{"compound": "β-Ga₂O₃(001) contacted by hafnium diboride", "method": "ML-r²SCAN with HSE06 band edges", "remark": "this method failed a lab check", "n-type barrier height [eV]": 0.12}
{"compound": "zinc molybdate (ZnMoO₄)", "space_group": "P2₁/c", "system": "temperature: 300", "method": "ML-r²SCAN", "mean κ_lat at room temperature with no phonon–isotope scattering (r2SCAN phonon BTE) [W m⁻¹ K⁻¹]": 1.31}
{"compound": "Sn₂₃O₄₄", "space_group": "P4̄m2", "method": "ML-r²SCAN", "shear modulus G [GPa]": 75}
{"compound": "TiNbC₂(101̄4) surface", "space_group": "R3̄m", "method": "an ML model of the study of adsorption in HSE06 (starting from r²SCAN's structures)", "HSE06 adsorption energy of OH [eV]": 0.05}
{"compound": "SnCuY(112) surface", "space_group": "I4/mmm", "method": "ML-GGA-PBEsol", "surface energy γ [J/m2]": 1.17}
{"compound": "ZrSi35C36", "space_group": "P3m1", "method": "ML-HSE", "predicted bandgap [eV]": 2.61}
{"compound": "amorphous Fe–Zr–Si–P (44 at.% Fe, 15 at.% Zr, 23 at.% Si and 18 at.% P)", "method": "ML-r²SCAN", "remark": "a learned potential made the glass", "ΔEf [eV atom⁻¹]": -0.36}
{"compound": "P4/nmm Ta₂Se(001) on an I4/mmm Hf₃Te₂(001) substrate", "method": "ML-r²SCAN+rVV10", "remark": "this method failed a lab check", "W_sep [J/m2]": 0.41}
{"compound": "Fm-3m Pt(110) on Fm-3m BaO(100)", "method": "ML-r²SCAN+rVV10", "remark": "this method failed a lab check", "W_sep [J/m2]": 1.69}
{"compound": "YbRhAu2", "space_group": "Amm2", "method": "ML-r²SCAN", "ħω_p [eV]": 3.05}
{"compound": "amorphous Cu75Zn25", "method": "ML-r²SCAN", "remark": "a learned potential made the glass", "ΔEf [eV atom⁻¹]": 0.00}
{"compound": "Sc15Os5C19", "space_group": "P-1", "method": "ML-r²SCAN+rVV10", "shear modulus G [GPa]": 115}
{"compound": "P3̄m1 hafnium disulfide (0001) on a R3c silver thioarsenite (112̄0) substrate", "method": "ML-r²SCAN+rVV10 with HSE06 band edges", "VBM of HfS₂ relative to Ag₃AsS₃ [eV]": -1.47}
{"compound": "Pnma barium chloride (001) on a R3̄m antimony telluride (0001) substrate", "method": "ML-r²SCAN+rVV10 with HSE06 band edges", "VBM of BaCl₂ relative to Sb₂Te₃ [eV]": -2.37}
{"compound": "P3̄m1 tantalum hemicarbide (0001)/Pnma Sr₃SiO(100) contact", "method": "ML-r²SCAN+rVV10 with HSE06 band edges", "remark": "this method failed a lab check", "n-type barrier height [eV]": 0.73}
{"compound": "ω-hafnium", "system": "neutral V_{Hf}, Hf-rich", "method": "ML-r²SCAN", "E_form [eV]": 2.63}
{"compound": "Bi₂Ca₃S₆", "space_group": "R3̄m", "system": "neutral V_{Ca}, Ca-rich", "method": "ML-r²SCAN+rVV10", "E_form [eV]": 6.76}
{"compound": "PuIr3B2", "space_group": "P6/mmm", "method": "ML-r²SCAN", "bulk elastic modulus [GPa]": 263}
{"compound": "Ca3Mg2ZnAs4", "space_group": "P1", "method": "ML-r²SCAN and r²SCAN+rVV10", "static k value": 16.8}
{"compound": "Ga₅NiSr", "space_group": "P4/mmm", "method": "ML-r²SCAN", "ħω_p [eV]": 5.54}
{"compound": "monolayer WS2 on Ru(10-11)", "method": "ML-r²SCAN+rVV10 with HSE06 band edges", "remark": "this method failed a lab check", "n-type barrier height [eV]": 0.87}
{"compound": "ScNaRb₂Cl₆", "space_group": "Fm3̄m", "method": "ML-r²SCAN and r²SCAN+rVV10", "static k value": 7.9}
{"compound": "Ni11As6Se5S8", "space_group": "P3m1", "system": "(0001) surface", "method": "ML-RPBE", "RPBE Ead(CO) [eV]": -0.05}
{"compound": "Zn₃CdTe₄", "space_group": "P4̄3m", "system": "In_{Cd}", "method": "ML-HSE", "remark": "further charges may be stable", "charge-state transition level (+/0) referenced to the VBM [eV]": 2.00}
{"compound": "amorphous Zn85Si15 oxide", "method": "ML-r²SCAN+rVV10", "remark": "a learned potential made the glass", "density [g/cm^3]": 4.94}
{"compound": "delafossite CuSmO₂(112̄3) surface", "system": "from the bulk band edges", "method": "ML-r²SCAN", "remark": "4f levels left out", "E_vac − E_VBM [eV]": 4.73}
{"compound": "gallium trichloride (GaCl₃)", "space_group": "Pnma", "system": "at 300 K", "method": "ML-r²SCAN", "lattice thermal conductivity κ_pure of isotopically pure material [W m⁻¹ K⁻¹]": 0.70}
{"compound": "Ga₂Pt₂Mg", "space_group": "Pmmn", "method": "ML-r²SCAN", "predicted bandgap [eV]": 0.00}
{"compound": "TcAlLaSrO₆", "space_group": "P2/m", "system": "Tcᵢ", "method": "ML-r²SCAN with HSE06 band edges", "remark": "further charges may be stable", "charge-state transition level (+/0) referenced to the VBM [eV]": 2.26}
{"compound": "BiSbSeS₃", "space_group": "C2/m", "method": "ML-HSE06+D3", "predicted bandgap [eV]": 1.25}
{"compound": "Ca2BiFe3O8", "space_group": "Pmc21", "method": "ML-HSE", "predicted bandgap [eV]": 2.96}